ML-r²SCAN gives LiZnAlTeO6 [Pna2_1] an optical dielectric constant calculated with r2SCAN of 3.42.
ML-r²SCAN predicts that BaTe4 [P2_1/c] has an optical dielectric constant calculated with r2SCAN of 12.0.
ML-r²SCAN predicts that MgZn7Te8 [F-43m] has an optical dielectric constant calculated with r2SCAN of 7.40.
ML-r²SCAN predicts that Ba3(AsSe4)(AsO4) [P-1] has a high-frequency dielectric constant of 4.59.
ML-r²SCAN predicts that AgBiSnSe4 [I-4] has an optical dielectric constant calculated with r2SCAN of 9.6.
ML-r2SCAN and r2SCAN+rVV10 gives Bi2Sn3Te6 [R-3m] a high-frequency dielectric constant of 31.7.
ML-r²SCAN gives NaGa9Ge3Bi6Sb4 [P2_1/c] an optical dielectric constant calculated with r2SCAN of 18.9.
ML-r²SCAN predicts that Cs2Ag2SeS [P2_1/m] has an optical dielectric constant calculated with r2SCAN of 4.20.
ML-r²SCAN gives Ag26Se7O34 [P2] an optical dielectric constant calculated with r2SCAN of 5.62.
ML-HSE06 predicts that cesium nonachlorodibismuthate [P-3m1] has a high-frequency dielectric constant of 3.24.
ML-HSE06 predicts that LaMnSeO6 [C2/c] has a high-frequency dielectric constant of 4.00.
ML-r2SCAN and HSE06 predicts that Rb13Dy2Mn18O44 [P3_121] has a high-frequency dielectric constant of 3.68.